Surrogate-model predictions

ML-predicted r2SCAN+rVV10 gives Sc(0001) on TiN(110) (rock salt structure) (remark: this method has passed no lab check, and failed one on pairs that react) a work of separation of 4.05 J/m².
ML-predicted r2SCAN+rVV10 gives La(111) on ThO2(110) (fluorite structure) (remark: this method failed a lab check: a work of adhesion's change between two substrates) a work of separation of 1.46 J/m².
ML-predicted r2SCAN+rVV10 gives a film of cubic NbO(110) on cubic Mg3P2(110) (remark: this method failed a lab check: work of separation) a work of separation of 1.87 J/m².
ML-predicted r2SCAN+rVV10 predicts that Fm-3m DyH2(111) on Fm-3m Rb2PtCl6(111) (remark: this method failed a lab check: work of separation) has a work of separation of 1.26 J/m².
ML-predicted r2SCAN+rVV10 predicts that a film of orthorhombic ScAlN2(010) [wurtzite (10-10)] on SiO2(001) [I-42d] has a work of separation of 2.99 J/m².
ML-predicted r2SCAN+rVV10 gives a film of normal spinel MgIn2S4(100) on tetragonal Cu2ZnGeS4(001) a work of separation of 0.54 J/m².
ML-predicted r2SCAN+rVV10 predicts that a film of hexagonal Nb3S4(10-10) on full-Heusler Co2FeAl(110) has a work of separation of 1.98 J/m².
ML-predicted r2SCAN+rVV10 predicts that I4/mcm Mo5Si3(101) on R-3m RbHoO2(0001) (remark: this method failed a lab check: work of separation) has a work of separation of 0.46 J/m².
ML-predicted r2SCAN+rVV10 predicts that a film of cubic Ta3Al2C(100) on hexagonal Hf(10-10) has a work of separation of 4.62 J/m².
ML-predicted r2SCAN+rVV10 gives a film of Mn5Si3-type Y5Si3(0001) on rhombohedral KLaS2(0001) (remark: this method failed a lab check: work of separation) a work of separation of 1.05 J/m².
ML-predicted r2SCAN+rVV10 predicts that Fddd TiSi2(111) on Fm-3m Cu(111) has a work of separation of 2.64 J/m².
ML-predicted r2SCAN+rVV10 predicts that a film of cubic TiRu(110) on rhombohedral RbNdO2(10-14) (remark: this method failed a lab check: work of separation) has a work of separation of 1.21 J/m².
ML-predicted r2SCAN+rVV10 predicts that a film of cubic ScPt(110) on rhombohedral Al2O3(01-12) (remark: this method failed a lab check: work of separation) has a work of separation of 2.15 J/m².
ML-predicted r2SCAN+rVV10 gives a film of B3 AlSb(110) on hexagonal NaO(10-10) a work of separation of 1.62 J/m².
ML-predicted r2SCAN+rVV10 predicts that a film of cubic RbCl(100) on hexagonal BaAgP(10-10) has a work of separation of 0.53 J/m².
ML-predicted r2SCAN+rVV10 gives a film of tetragonal FeNi(001) on L12 Ni3Si(110) a work of separation of 4.91 J/m².
ML-predicted r2SCAN+rVV10 gives a film of tetragonal PrOCl(001) on B1 LiF(100) a work of separation of 0.26 J/m².
ML-predicted r2SCAN+rVV10 gives a film of hexagonal Ho(10-11) on trigonal Ni2In3(01-11) a work of separation of 2.66 J/m².
ML-predicted r2SCAN+rVV10 gives Ce(001) on a Ta-terminated Ta2N(0001) (ε-Fe2N structure) substrate (remark: this method has passed no lab check, and failed one on pairs that react) a work of separation of 3.52 J/m².
ML-predicted r2SCAN+rVV10 gives a film of cubic LaPd3(100) on monoclinic Y2Si2O7(110) (remark: this method failed a lab check: work of separation) a work of separation of 1.09 J/m².
ML-predicted r2SCAN+rVV10 gives P-3m1 CaMg2Bi2(0001) on Pnma CaZrO3(010) a work of separation of 1.26 J/m².
ML-predicted r2SCAN+rVV10 predicts that Fm-3m Co2MnSi(110) on Cmcm YGe3(010) has a work of separation of 3.35 J/m².
ML-predicted r2SCAN+rVV10 predicts that a film of trigonal Ti6O(10-10) on trigonal CaZn2P2(0001) (remark: this method failed a lab check: work of separation) has a work of separation of 2.98 J/m².
ML-predicted r2SCAN+rVV10 gives RuAl(110) on a TiO2(001) (brookite structure) substrate (remark: this method failed a lab check: a work of adhesion's change between two substrates) a work of separation of 1.52 J/m².
ML-predicted r2SCAN+rVV10 gives a film of cubic Laves phase YRh2(100) on monoclinic Ni3Sn4(001) a work of separation of 2.79 J/m².
ML-predicted r2SCAN+rVV10 gives a film of tetragonal BaZrN2(001) on cubic PbS(110) a work of separation of 0.65 J/m².
ML-predicted r2SCAN+rVV10 predicts that a film of orthorhombic CuTe(001) on cubic VN(100) has a work of separation of 0.63 J/m².
ML-predicted r2SCAN+rVV10 predicts that a film of tetragonal CoPt(100) on tetragonal TiAl3(001) has a work of separation of 4.65 J/m².
ML-predicted r2SCAN+rVV10 predicts that a film of cubic LaZn(110) on cubic LuPd(110) has a work of separation of 1.96 J/m².
ML-predicted r2SCAN+rVV10 predicts that I4/mmm La2BiO2(101) on Cmcm ScSi(010) has a work of separation of 1.6 J/m².
ML-predicted r2SCAN+rVV10 predicts that I4/mmm Y2BiO2(101) on I4/mmm VNi3(001) has a work of separation of 2.17 J/m².
ML-predicted r2SCAN+rVV10 gives P6/mmm VB2(10-12) on Pm-3m HfIr3(100) a work of separation of 5.54 J/m².